## B3AsO6 in P212121
ML-HSE06 hybrid DFT results
refraction index: 1.616

## K1 Ni1 O4 P1 in Pna21
ML-HSE06 hybrid DFT results
refraction index: 1.606

## Ac4 Cu3 O12 W1 in R-3c
ML-r2SCAN+U and HSE06 results
refraction index: 2.17

## B2 K3 O6 Sm1 in Pnma
ML-HSE06 hybrid DFT results
refraction index: 1.627

## Bi2 Cu1 O8 Sr2 in C2/m
ML-HSE06 hybrid DFT results
refraction index: 2.06

## K1 Li1 Ni2 O8 Sb2 in P-1
ML-r2SCAN+U and HSE06 results
refraction index: 1.84

## Y(HF)(BF4)2F in P21/m
ML-HSE06 hybrid DFT results
refraction index: 1.389

## N2 Se1 Th2 in I4/mmm
ML-HSE06 hybrid DFT results
refraction index: 2.73

## Mg1 Mn3 O4 in Pm-3m
ML-HSE06 hybrid DFT results
refraction index: 2.03

## Al1 As1 S3 in Cmc21
ML-HSE06 hybrid DFT results
refraction index: 2.82

## K3MnN3 in C2/m
ML-r2SCAN and HSE06 results
refraction index: 2.02

## NaLiRe2O8 in I41cd
ML-r2SCAN meta-GGA results
refraction index: 1.665